# Values estimated by a neural network for possibly hypothetical materials (not calculations)

ML-r²SCAN predicts that Mg4PdCu (#97) has a shear modulus of 26.1 GPa. ML-r2SCAN+rVV10 gives CdZn2BNi4 (#121) a shear modulus of 52 GPa. ML-r²SCAN predicts that La2Rh3PtTi4 (#115) has a shear modulus of 22.5 GPa. ML-r²SCAN predicts that LaTh3Ho2Ge4H2 (#5) has a shear modulus of 50 GPa. ML-r2SCAN+rVV10 predicts that La5P4S (I4/mmm) has a shear modulus of 48.2 GPa. ML-r²SCAN gives Cu3InSe4 (#121) a shear modulus of 16.7 GPa. ML-PBEsol predicts that LaPr4Zr15GaH28 (#164) has a shear modulus of 48.2 GPa. ML-r²SCAN predicts that Ca5Co6 (#65) has a shear modulus of 24.8 GPa.